compound & theory & specific interface energy γi [J/m²] \\
\hline
ScNi on 3C-SiC(001) & ML-r2SCAN & 1.14 \\
Y₅Sn₃/GaN (101̄0) stack & ML-r2SCAN & 0.04 \\
NbRh₃/InAlAs₂ (110) stack & ML-r2SCAN & 0.65 \\
ZrTe₃/CdSe (0001) stack & ML-r2SCAN & 0.18 \\
TiSi₂/Ga₂AsP (001) stack & ML-r2SCAN & 0.95 \\
Sc/BeTe (110) stack & ML-r2SCAN & -1.23 \\
Ti₃Pd₅/4H-SiC (0001̄) stack & ML-r2SCAN & 1.48 \\
Rh₂Si/GaN (0001̄) stack & ML-r2SCAN & 1.81 \\
ScPd₂Ga/GaSb (001) stack & ML-r2SCAN & 0.51 \\
PtSn on InAlP2(110) & ML-r2SCAN & 0.72 \\
Be₅Au/InAlAs₂ (110) stack & ML-r2SCAN & 1.00 \\
La₃Sn₇/AlGaN₂ (0001̄) stack & ML-r2SCAN & 1.18 \\